{"compound": "Y2LaPd", "space_group": "P4/mmm", "method": "ML-r2SCAN", "dip reflectance [%]": 50.8}
{"compound": "Hg3AsS4Br", "space_group": "P63mc", "method": "ML-r2SCAN", "largest phonon DOS gap [cm⁻¹]": 68}
{"compound": "TiSnGeO6", "space_group": "P-31c", "method": "ML-r2SCAN shifted to the HSE06 gap", "direct absorption coefficient at 589 nm [per μm]": 0.0}
{"compound": "NbS2Br3", "space_group": "P31m", "method": "ML-r2SCAN+rVV10 shifted to the HSE06 gap", "zero-frequency electronic birefringence Δn(0)": 0.231}
{"compound": "Sr4ZrNb3N8", "space_group": "R-3m", "method": "ML-r2SCAN", "elastic constant C13 [GPa]": 92}
{"compound": "SrMg6Sc7Ga4", "space_group": "P2/m", "method": "ML-r2SCAN", "average sound velocity [km s⁻¹]": 3.37}
{"compound": "PbZn", "space_group": "Fm-3m", "method": "ML-r2SCAN", "net magnetic moment μ [μB/atom]": 0.000}
{"compound": "Ti3Rh", "space_group": "I4/mmm", "method": "ML-r2SCAN", "electronic density of states at the Fermi level N(E_F) [per eV per atom]": 0.77}
{"compound": "YWN3", "space_group": "C2/c", "system": "substitutional Sb impurity at the W site (SbW)", "method": "ML-r2SCAN, against HSE06's band edges", "ionisation energy of the defect's deepest level with respect to the closer band edge [eV]": 1.28}
{"compound": "BaRh3O6", "space_group": "C2/m", "method": "ML-r2SCAN+U and PBEsol+U", "highest LO frequency of the IR-active modes [cm⁻¹]": 609}
{"compound": "Ba7CaCu7SnO24", "space_group": "R3m", "method": "ML-r2SCAN", "spin polarisation P(E_F) [%]": -54}
{"compound": "W2RuZn3", "space_group": "P63/mmc", "method": "ML-r2SCAN", "bulk modulus (K) [GPa]": 224}
{"compound": "TiRhZn", "space_group": "Cmcm", "method": "ML-r2SCAN", "elastic constant C13 [GPa]": 124}
{"compound": "Ti6V2N", "space_group": "C2/m", "method": "ML-r2SCAN", "net magnetic moment μ [μB/atom]": 0.001}
{"compound": "Ni2MnSe3", "space_group": "P21/m", "method": "ML-r2SCAN+rVV10", "SOC-corrected cohesive energy [eV atom⁻¹]": 3.92}
{"compound": "NiCrGa", "space_group": "P4/nmm", "method": "ML-r2SCAN", "maximum plasma frequency [eV]": 3.21}
{"compound": "Ba8Y4CuW3O24", "space_group": "I4/mmm", "method": "ML-r2SCAN shifted to the HSE06 gap", "double refraction for 589 nm light": 0.030}
{"compound": "Tl2SrCl4", "space_group": "Pbam", "method": "ML-r2SCAN+rVV10 shifted to the HSE06 gap", "static index of refraction (electronic only)": 1.89}
{"compound": "Rh3CuB2", "space_group": "Ibam", "method": "ML-r2SCAN", "reflectance at a wavelength of 650 nm [%]": 55.0}
{"compound": "HoBi4BrO7", "space_group": "P2", "system": "at 300 K", "method": "ML-r2SCAN", "lattice component of thermal diffusivity [mm²/s]": 0.79}
{"compound": "Cd5SeS4", "space_group": "I-4m2", "system": "antisite Se on the Cd sublattice (SeCd), in the growth that favours it most", "method": "ML-r2SCAN with HSE06 band edges", "remark": "further charges may be stable", "formation energy (charge +1, Fermi level at VBM) [eV]": 1.09}
{"compound": "Al8In4Ni3", "space_group": "P42/mnm", "method": "ML-r2SCAN", "compressional wave velocity [km s⁻¹]": 4.98}
{"compound": "Zn4CoSb2RhO12", "space_group": "R3", "method": "ML-HSE06", "n": 2.22}
{"compound": "GaAs0.1875Sb0.8125/In0.5625Ga0.4375As0.9375Sb0.0625 heterojunction grown on GaSb(001)", "method": "ML-HSE06+SOC", "estimated bandgap of In0.5625Ga0.4375As0.9375Sb0.0625 [eV]": 0.240}